Values estimated by a neural network for materials that may not exist (not simulated directly):

Calculations on the (201) surface of Mg₂TlFe₂Se₅ (P2₁) (from the bulk band edges) with ML-HSE06 yield a valence band maximum below the vacuum level of 6.1 eV.
Calculations on the (100) surface of BaGeS₂ (P2₁/c) (from the bulk band edges) with ML-HSE06 yield a valence band maximum below the vacuum level of 5.6 eV.
With ML-HSE06, we obtain for the (100) surface of RbFrTc₂O₈ (P2/c) (from the bulk band edges) a valence band maximum below the vacuum level of 7.9 eV.
Calculations on the (30-1) surface of Li4La4ZnHg3Se12 (C2) (from the bulk band edges) with ML-HSE06 yield a valence band maximum below the vacuum level of 5.9 eV.
With ML-HSE06, we obtain for the (010) surface of Na₄Si(P₂S₆)₂ (C2/c) (from the bulk band edges) a valence band maximum below the vacuum level of 6.3 eV.
With ML-r²SCAN, we obtain for the (210) surface of IrSbSe (P2₁3) (from the bulk band edges) a valence band maximum below the vacuum level of 5.4 eV.
With ML-HSE06, we obtain for the (130) surface of BSb₃O₉ (I4) (from the bulk band edges) a valence band maximum below the vacuum level of 9.1 eV.
Calculations on the (010) surface of BaHf(AsO₄)₂ (C2/m) (from the bulk band edges) with ML-r²SCAN yield a valence band maximum below the vacuum level of 8.0 eV.
Calculations on the (101) surface of Cs₂SnTe₅ (I4/mcm) (from the bulk band edges) with ML-HSE06 yield a valence band maximum below the vacuum level of 4.4 eV.
With ML-r2SCAN+rVV10, we obtain for the (110) surface of Tl2CdTe2S2 (C2/c) (from the bulk band edges) a valence band maximum below the vacuum level of 5.0 eV.
Calculations on the (001) surface of C₄H₈CoO₇ (P-1) (from the bulk band edges) with ML-r2SCAN+U yield a valence band maximum below the vacuum level of 5.5 eV.
Calculations on the (110) surface of Ca₄Sb₂O (I4/mmm) (from the bulk band edges) with ML-HSE06 yield a valence band maximum below the vacuum level of 2.7 eV.
With ML-HSE06, we obtain for the (001) surface of Zr₃Pd₄In₂Sb₂ (I-42m) (from the bulk band edges) a valence band maximum below the vacuum level of 4.5 eV.
Calculations on the (001) surface of RbIn₂AsSe₂ (I-4m2) (from the bulk band edges) with ML-HSE06 yield a valence band maximum below the vacuum level of 2.7 eV.
Calculations on the (20-1) surface of Cs3GaSe3 (C2/m) (from the bulk band edges) with ML-HSE06 yield a valence band maximum below the vacuum level of 4.0 eV.
Calculations on the (010) surface of In2(C2O4)(ReO3)2·4H2O (P-1) (from the bulk band edges) with ML-HSE06 yield a valence band maximum below the vacuum level of 8.1 eV.
With ML-HSE06, we obtain for the (010) surface of SrPbS₃ (P2₁/c) (from the bulk band edges) a valence band maximum below the vacuum level of 5.2 eV.
Calculations on the (110) surface of SnSi4O7 (C2/c) (from the bulk band edges) with ML-r²SCAN yield a valence band maximum below the vacuum level of 5.8 eV.
Calculations on the (100) surface of Li₃AgZn₂Ge₂O₈ (P222) (from the bulk band edges) with ML-r²SCAN yield a valence band maximum below the vacuum level of 5.9 eV.
Calculations on the (100) surface of CeBN₂ (P-1) (from the bulk band edges) with ML-r²SCAN yield a valence band maximum below the vacuum level of 2.8 eV.
Calculations on the (120) surface of TeGe2O6 (P21/m) (from the bulk band edges) with ML-r²SCAN yield a valence band maximum below the vacuum level of 7.2 eV.
With ML-HSE06, we obtain for the (100) surface of MgGaON (Pca2₁) (from the bulk band edges) a valence band maximum below the vacuum level of 6.1 eV.
Calculations on the (010) surface of Cr₂V₂O₇ (C2/m) (from the bulk band edges) with ML-r2SCAN+U yield a valence band maximum below the vacuum level of 5.3 eV.
With ML-HSE06, we obtain for the (112) surface of C₁₀H₁₃O₁₁Ac (P4/mmm) (from the bulk band edges) a valence band maximum below the vacuum level of 6.9 eV.